compound; functional; result
Cmce P(010) on Pnma BiCuS2(001); ML-r2SCAN+rVV10 with HSE06 band edges; band offset VBM(film) − VBM(substrate) 1.13 eV
AlF₃(112̄0) (rhombohedral trifluoride type) covered by Na(110); ML-r2SCAN+rVV10 with HSE06 band edges; electron injection barrier 1.48 eV